Output of a DFT surrogate for real and hypothetical materials.

amorphous Si44Y41Mg9La6 oxide by ML-r2SCAN meta-GGA (remark: a learned potential made the glass) => formation energy -3.36 eV/atom
Sb3InO (space group #6) by ML-r2SCAN meta-GGA => resistivity at 300 K 60 μΩ cm
Ga2CO5 (space group #63), neutral C monovacancy, carbon chemical potential at its upper limit by ML-r2SCAN meta-GGA => defect formation energy 6.46 eV
strontium hafnate (001)–lead(001) interface by ML-r²SCAN+rVV10 (remark: this method failed a lab check) => work of separation 0.55 J/m²